Estimates, from a fitted model

Columns: ML-estimated longitudinal sound velocity [km·s⁻¹]; ML-estimated heat of formation [eV/at.]; ML-estimated Young modulus [GPa]; ML-estimated melting temperature [kelvin]
AgFeTe₃In, 3.09 -0.24 38.7 987
Tm₀.₉₅Tb₀.₀₅, 3.02 -0.09 70 1700
ZnPtNi, 4.50 -0.34 181 1378
Na₂Yb₄SO₉, 5.1 -3.01 124 1760
CsMn₃Cr₃F₁₆, 5.2 -2.99 80 1233
RbAgSe, 2.98 -0.79 36.9 1096
ZrFe₀.₅Pd₁.₅, 4.87 -0.61 139 1491
TbSbPt, 4.07 -1.28 134 1971
Mn₁.₀₇₁Ag₀.₀₂Zn₀.₀₀₉Se₀.₉₄S₀.₀₆, 4.01 -0.79 49.6 1461
PbBr₄ (C2/c, #15), 1.92 -0.55 12.7 396
Al₀.₉₆S₀.₀₄, 6.6 -0.13 91 946
Ba₀.₄₂Ni₄Sb₃.₂Sn₈.₈, 4.17 -0.28 106 984
BaH₄SO₆, 4.05 -1.75 32.9 714
La₃Nd₅O₁₂, 5.3 -3.73 135 2396
Cs₈ZrAs₄, 2.33 -0.65 17.0 931